Machine-learning estimates, not calculations

Formula & Functional & Remark & Work of separation [J/m²] \\
\hline
CaPtO$_{3}$(011) [Cmcm]/GaS(0001) [P6$_{3}$/mmc] stack & ML-estimated r2SCAN+rVV10 & - & 0.45 \\
Cr$_{5}$B$_{3}$(112) [I4/mcm]/Fe(110) [Im$\bar{3}$m] stack & ML-estimated r2SCAN+rVV10 & - & 5.26 \\
R32 Ni3Se2(10-11) on I4/mcm Zr2Si(001) & ML-estimated r2SCAN+rVV10 & - & 3.31 \\
MoTe$_{2}$(0001) [P6$_{3}$/mmc]/B$_{6}$As(01$\bar{1}$2) [R$\bar{3}$m] stack & ML-estimated r2SCAN+rVV10 & - & 0.48 \\
Y$_{3}$TaO$_{7}$(110) [C222$_{1}$]/MgCl$_{2}$(0001) [P$\bar{3}$m1] stack & ML-estimated r2SCAN+rVV10 & - & 0.33 \\
NiAl(110) [Pm$\bar{3}$m]/NiPS$_{3}$(001) [C2/m] stack & ML-estimated r2SCAN+rVV10 & this method failed a lab check: work of separation & 0.42 \\
TaS$_{2}$(0001) [P6$_{3}$/mmc]/AlGaAs$_{2}$(001) [P$\bar{4}$m2] [zincblende (100)] stack & ML-estimated r2SCAN+rVV10 & this method failed a lab check: work of separation & 0.48 \\
NbN(100) [Fm$\bar{3}$m]/Zr$_{2}$Ni(110) [I4/mcm] stack & ML-estimated r2SCAN+rVV10 & - & 3.25 \\